Surrogate-model predictions

compound & theory & work of separation [J/m2] \\
\hline
ZrC(100)/YbSi2(11-20) stack & ML-r2SCAN+rVV10 & 1.7 \\
Pm-3m TaIr3(100) on Cmcm CrB(010) & ML-r2SCAN+rVV10 & 5.5 \\